Neural-network predictions.

Mg2BN2Br [C2/c] was studied in ML-r²SCAN+rVV10, where its conduction-band effective mass equals 0.36 m_0.
Within ML-DFT-r2SCAN, tetragonal ordered Mg2Ge0.5Si0.5 [P4/mmm, tetragonal] is found to have a conduction-band effective mass of 0.260 m_0.
MnNbAl4C3N20 [Pmn21] was studied in ML-DFT-r2SCAN, where its conduction-band effective mass equals 4.6 m_0.
monoclinic RbUBr4 [C2/m, monoclinic] was studied in ML-r²SCAN+rVV10, where its conduction-band effective mass equals 0.89 m_0.